Estimated by a model fitted to DFT

ML-estimated r2SCAN+rVV10 gives trinickel silicide (110) on top of diplatinum silicide (112) a W_sep of 3.69 J/m^2. ML-estimated r2SCAN+rVV10 predicts that TbMg (110) on top of TmMg (100) has a W_sep of 2.07 J/m^2. ML-estimated r2SCAN+rVV10 predicts that scandium dodecaboride (110) on top of Pd₃B (001) has a W_sep of 3.42 J/m^2. ML-estimated r2SCAN+rVV10 predicts that beryllium oxide (101̄0) on top of RbTbSe₂ (101̄4) has a W_sep of 0.7 J/m^2. ML-estimated r2SCAN+rVV10 predicts that dirhodium phosphide (100) on top of fcc cobalt (111) has a W_sep of 4.05 J/m^2. ML-estimated r2SCAN+rVV10 predicts that Fm-3m CrN(100) on I-42d AgAlS2(101) has a W_sep of 1.36 J/m^2. ML-estimated r2SCAN+rVV10 gives V₂B₃ (111) on top of iron platinum (101) a W_sep of 3.66 J/m^2. ML-estimated r2SCAN+rVV10 predicts that titanium monoselenide (101̄0) on top of cadmium chloride (0001) (remark: this method failed a lab check: work of separation) has a W_sep of 0.2 J/m^2. ML-estimated r2SCAN+rVV10 gives potassium lutetium sulfide (101̄4) on top of barium stannate (100) a W_sep of 2 J/m^2. ML-estimated r2SCAN+rVV10 gives osmium (101̄1) on top of copper (111) a W_sep of 4.29 J/m^2. ML-estimated r2SCAN+rVV10 gives Im-3m Fe(110) on Ibam Ti6Ge5(110) a W_sep of 4.4 J/m^2. ML-estimated r2SCAN+rVV10 predicts that LuIr₂ (100) on top of cesium tellurium chloride (100) (remark: this method failed a lab check: work of separation) has a W_sep of 0.55 J/m^2.